Machine-learning estimates, not calculations

Cu(100) (Fm$\bar{3}$m)/ScNiSb(110) (F$\bar{4}$3m) stack by ML-r²SCAN+rVV10 (remark: this method failed a lab check: work of separation) -> work per unit area to separate the interface into two free surfaces 2.38 J/m²
LiH(100) (Fm$\bar{3}$m)/K$_{2}$Te(110) (Fm$\bar{3}$m) stack by ML-r²SCAN+rVV10 -> work per unit area to separate the interface into two free surfaces 0.28 J/m²
Mo$_{2}$B(101) (I4/mcm)/NiSb(10$\bar{1}$0) (P6$_{3}$/mmc) stack by ML-r²SCAN+rVV10 -> work per unit area to separate the interface into two free surfaces 2.77 J/m²
C2/m CuAl(10-1) on P42/mmc PtS(110) by ML-r²SCAN+rVV10 (remark: this method failed a lab check: work of separation) -> work per unit area to separate the interface into two free surfaces 2.79 J/m²
NbSi$_{2}$(10$\bar{1}$0) (P6$_{2}$22)/Ti$_{5}$Al$_{2}$C$_{3}$(0001) (R$\bar{3}$m) stack by ML-r²SCAN+rVV10 -> work per unit area to separate the interface into two free surfaces 4.01 J/m²
SnO$_{2}$(100) (P4$_{2}$/mnm)/RuSi(110) (P2$_{1}$3) stack by ML-r²SCAN+rVV10 -> work per unit area to separate the interface into two free surfaces 2.54 J/m²
Ag$_{3}$PSe$_{4}$(010) (Pmn2$_{1}$)/La$_{2}$O$_{2}$S(0001) (P$\bar{3}$m1) stack by ML-r²SCAN+rVV10 -> work per unit area to separate the interface into two free surfaces 0.57 J/m²
Im-3m Cr(111) on Pnma NiSi(001) by ML-r²SCAN+rVV10 -> work per unit area to separate the interface into two free surfaces 3.97 J/m²